* Sn₂Rh₂Np in I4/mmm, No. 139: ML-r²SCAN width of hyperbolic range 0.000 eV
* ordered YSb₀.₅As₀.₅ in P6₃/mmc, No. 194: ML-r²SCAN width of hyperbolic range 0.000 eV
* Al₃Cu₄La in I4̄m2, No. 119: ML-r²SCAN width of hyperbolic range 0.000 eV
* Re₂Mo₆WC₉ in P6̄m2, No. 187: ML-r²SCAN width of hyperbolic range 0.000 eV
* Zr₃PbO₂ in C2/m, No. 12: ML-r²SCAN width of hyperbolic range 0.000 eV
* Ba3Pd2Au2Si4 in Immm: ML-r²SCAN width of hyperbolic range 0.002 eV
* Sc₃Si₂ in C2/m, No. 12: ML-r²SCAN width of hyperbolic range 0.000 eV
* Zr₃YC₂S₂ in P3m1, No. 156: ML-r²SCAN width of hyperbolic range 0.148 eV
* La2Ga2Ni4AgB2 in Pm: ML-r²SCAN width of hyperbolic range 0.000 eV
* Ga₃Ba₂Si in Amm2, No. 38: ML-r²SCAN width of hyperbolic range 0.000 eV
* ZrIn₂C in Pnna, No. 52: ML-r²SCAN width of hyperbolic range 0.001 eV
* SnZr₂La₂ in C2/c, No. 15: ML-r²SCAN width of hyperbolic range 0.000 eV